Surrogate-model predictions

crystal  method  remark  work of separation [J/m²]
cubic LuS(100)/tetragonal CuAlSe$_{2}$(110) interface  surrogate r²SCAN+rVV10  this method failed a lab check: work of separation  0.95